Approximate values from a learned model for possibly hypothetical materials (not first-principles results).

ML-r2SCAN+rVV10 run on Cs2MnAuO6 (P-3m1, #164) finished: electron effective mass = 7.6 m_e
ML-r2SCAN+rVV10 run on BaScLiS3 (Cmcm) finished: electron effective mass = 0.59 m_e
ML-r2SCAN run on MgHfSe3 (R3c) finished: electron effective mass = 0.92 m_e
ML-r2SCAN+U run on CrV(PO4)N (C2) finished: electron effective mass = 3.4 m_e
ML-r2SCAN run on KAgSnS3 (Pc, #7) finished: electron effective mass = 0.35 m_e
ML-r2SCAN run on KAcTa2O7 (P4/mmm) finished: electron effective mass = 0.51 m_e
ML-r2SCAN+U run on CaCrP2O7 (P-1, #2) finished: electron effective mass = 10.3 m_e
ML-r2SCAN+rVV10 run on BeGa2Te3Se (P1, #1) finished: electron effective mass = 0.37 m_e
ML-r2SCAN+rVV10 run on Sn3(BO3)4 (R-3, #148) finished: electron effective mass = 0.51 m_e
ML-r2SCAN run on YZrSbO6 (P-31c, #163) finished: electron effective mass = 0.85 m_e
ML-r2SCAN run on Y3O4F (C222_1, #20) finished: electron effective mass = 0.71 m_e
ML-r2SCAN run on Al9Zn6Si10P15 (C2/m, #12) finished: electron effective mass = 0.49 m_e
ML-r2SCAN run on Li5MgAlB2O8 (P-1, #2) finished: electron effective mass = 0.60 m_e
ML-r2SCAN+rVV10 run on K2CaSbH (P4/mmm) finished: electron effective mass = 0.43 m_e
ML-r2SCAN+rVV10 run on CsKIn2Sb8 (Pna2_1, #33) finished: electron effective mass = 0.275 m_e
ML-r2SCAN+rVV10 run on ErAsS4 (P-3m1, #164) finished: electron effective mass = 0.53 m_e
ML-r2SCAN run on NaAgZnF4 (Imma) finished: electron effective mass = 0.52 m_e
ML-r2SCAN+rVV10, without spin-orbit coupling, over all directions run on Dy3CdO2(BH4)2Cl3F2 (P3, #143) finished: electron effective mass = 0.74 m_e
ML-r2SCAN run on Mo2SiO5 (R-3c) finished: electron effective mass = 2.39 m_e
ML-r2SCAN run on Ca6Y3TaMo2O17 (R3, #146) finished: electron effective mass = 8.7 m_e
ML-r2SCAN+rVV10 run on CsEr3Se5 (Pnma, #62) finished: electron effective mass = 0.61 m_e
ML-r2SCAN run on MnNbP2N6 (P6_3cm, #185) finished: electron effective mass = 1.21 m_e
ML-r2SCAN run on HoYLi2O4 (P-3m1, #164) finished: electron effective mass = 0.76 m_e
ML-r2SCAN run on ScIn31O48 (R3) finished: electron effective mass = 0.221 m_e
ML-r2SCAN run on BaCu3O4 (Cmmm, #65) finished: electron effective mass = 1.56 m_e
ML-r2SCAN run on Mg2TaN3 (C2/m, #12) finished: electron effective mass = 0.42 m_e
ML-HSE06 with spin-orbit coupling where it matters run on Ta6AlCuSn6TeO22 (P1, #1) finished: electron effective mass = 1.04 m_e
ML-r2SCAN run on Rb2MgHgF6 (Fm-3m, #225) finished: electron effective mass = 0.64 m_e
ML-r2SCAN run on SrNdAgP4O13 (C2, #5) finished: electron effective mass = 0.58 m_e
ML-r2SCAN+rVV10 run on Se16H14Br4OS (P2_1/c, #14) finished: electron effective mass = 2.12 m_e
ML-r2SCAN+U run on MgMnF4 (P2/c, #13) finished: electron effective mass = 0.53 m_e
ML-r2SCAN+rVV10 run on Ca2Lu2O5 (R-3m, #166) finished: electron effective mass = 0.62 m_e